AlGeO3 (space group C2/c), temperature: 300; ML-r²SCAN; average lattice thermal conductivity κL at 300 K without isotope scattering (Boltzmann transport equation, r2SCAN): 20.4 W/m·K
BeSi3Ge2 (space group No. 119), temperature: 300; ML-r²SCAN; average lattice thermal conductivity κL at 300 K without isotope scattering (Boltzmann transport equation, r2SCAN): 92 W/m·K
SiAs2S5 (space group No. 13), at 300 K; ML-r2SCAN+rVV10; lattice thermal conductivity without isotope scattering: 1.55 W/m·K
Sm2Al7Zn7Sb7Te10 (space group No. 4), at 300 K; ML-r²SCAN; lattice thermal conductivity without isotope scattering: 3.21 W/m·K
NbON (space group No. 14), temperature: 300; ML-r²SCAN; average lattice thermal conductivity κL at 300 K without isotope scattering (Boltzmann transport equation, r2SCAN): 21.1 W/m·K
YAsO4 (space group No. 14), temperature: 300; ML-r²SCAN; average lattice thermal conductivity κL at 300 K without isotope scattering (Boltzmann transport equation, r2SCAN): 2.91 W/m·K
BeGe10C10 (space group No. 160); ML-r²SCAN; average lattice thermal conductivity κL at 300 K without isotope scattering (Boltzmann transport equation, r2SCAN): 178 W/m·K
SrSc6Si3SeO18 (space group P-1); ML-r²SCAN; average lattice thermal conductivity κL at 300 K without isotope scattering (Boltzmann transport equation, r2SCAN): 2.77 W/m·K
Sr3Ag4Bi2TeSe11 (space group No. 6), at 300 K; ML-r2SCAN+rVV10; lattice thermal conductivity without isotope scattering: 0.49 W/m·K
PbMoO4 (space group I41/amd); ML-r²SCAN; average lattice thermal conductivity κL at 300 K without isotope scattering (Boltzmann transport equation, r2SCAN): 1.30 W/m·K
Mg4SnN4 (space group No. 2), temperature: 300; ML-r2SCAN+rVV10; average lattice thermal conductivity κL at 300 K without isotope scattering (Boltzmann transport equation, r2SCAN): 8.8 W/m·K
Sr2YAg5S6 (space group C2/m), at 300 K; ML-r²SCAN; lattice thermal conductivity without isotope scattering: 0.65 W/m·K
Sr5CaO6 (space group No. 12), at 300 K; ML-r2SCAN+rVV10; lattice thermal conductivity without isotope scattering: 7.0 W/m·K
Pr2Sm4Ti9O27 (space group No. 143); ML-r²SCAN; average lattice thermal conductivity κL at 300 K without isotope scattering (Boltzmann transport equation, r2SCAN): 2.14 W/m·K
Mn3Pt2W4O18 (space group No. 144); ML-r²SCAN; average lattice thermal conductivity κL at 300 K without isotope scattering (Boltzmann transport equation, r2SCAN): 3.9 W/m·K
CeZr3O8 (space group P1); ML-r²SCAN; average lattice thermal conductivity κL at 300 K without isotope scattering (Boltzmann transport equation, r2SCAN): 4.7 W/m·K
K2Sn2Se3 (space group I213), at 300 K; ML-r2SCAN+rVV10; lattice thermal conductivity without isotope scattering: 0.46 W/m·K
Rb3Y(BO3)2 (space group No. 58), at 300 K; ML-r2SCAN+rVV10; lattice thermal conductivity without isotope scattering: 1.16 W/m·K
Li3SbH6N2O9 (space group No. 6), at 300 K; ML-r²SCAN; lattice thermal conductivity without isotope scattering: 1.87 W/m·K
Ca3MgTe4 (space group No. 65), temperature: 300; ML-r²SCAN; average lattice thermal conductivity κL at 300 K without isotope scattering (Boltzmann transport equation, r2SCAN): 3.5 W/m·K
ErCaAsO (space group P4/nmm), at 300 K; ML-r²SCAN; lattice thermal conductivity without isotope scattering: 5.9 W/m·K
BeGa2SnAs2P2 (space group No. 8); ML-r²SCAN; average lattice thermal conductivity κL at 300 K without isotope scattering (Boltzmann transport equation, r2SCAN): 30.4 W/m·K
ordered Ba0.75Ca0.25F2 (space group No. 139), at 300 K; ML-r²SCAN; lattice thermal conductivity without isotope scattering: 3.3 W/m·K
GeSi2 (space group No. 74), at 300 K; ML-r²SCAN; lattice thermal conductivity without isotope scattering: 66 W/m·K